At the ML-r2SCAN+rVV10 level, the Y(0001)/1L-phosphorene contact shows a rigid work of separation of 3.87 J/m^2. At the ML-r2SCAN+rVV10 level, the RuAl(110)/1L-ZrS$_2$ contact shows a rigid work of separation of 1.99 J/m^2. According to ML-r2SCAN+rVV10, the Ru(10$\bar{1}$1)/1L-PtS$_2$ contact has a rigid work of separation of 2.52 J/m^2. According to ML-r2SCAN+rVV10, monolayer InSe on Re(0001) has a rigid work of separation of 2.33 J/m^2. At the ML-r2SCAN+rVV10 level, the Sc(0001)/1L-α-In$_2$Se$_3$ (octahedral In down) contact shows a rigid work of separation of 6.59 J/m^2. At the ML-r2SCAN+rVV10 level, the Co(10$\bar{1}$0)/1L-α-In$_2$Se$_3$ (tetrahedral In down) contact shows a rigid work of separation of 3.02 J/m^2. At the ML-r2SCAN+rVV10 level, monolayer WSSe (Se side down) on Nb2CS2 shows a rigid work of separation of 0.36 J/m^2. At the ML-r2SCAN+rVV10 level, monolayer MoSSe (Se side down) on Hf(0001) shows a rigid work of separation of 2.12 J/m^2. According to ML-r2SCAN+rVV10, the Pb(110)/1L-Bi$_2$Te$_3$ contact has a rigid work of separation of 0.45 J/m^2. According to ML-r2SCAN+rVV10, monolayer MoS2 on Ru(0001) has a rigid work of separation of 1.71 J/m^2. According to ML-r2SCAN+rVV10, the ZrSiSe/1L-HfS$_2$ contact has a rigid work of separation of 0.25 J/m^2. At the ML-r2SCAN+rVV10 level, monolayer MoSi2N4 on TiSe2 shows a rigid work of separation of 0.29 J/m^2. At the ML-r2SCAN+rVV10 level, the VS$_2$/1L-Bi$_2$Se$_3$ contact shows a rigid work of separation of 0.27 J/m^2. According to ML-r2SCAN+rVV10, the Sc(0001)/1L-WSe$_2$ contact has a rigid work of separation of 1.82 J/m^2. According to ML-r2SCAN+rVV10, monolayer HfS2 on AuIn2(111) has a rigid work of separation of 0.50 J/m^2. At the ML-r2SCAN+rVV10 level, the Os(0001)/1L-HfSe$_2$ contact shows a rigid work of separation of 1.22 J/m^2.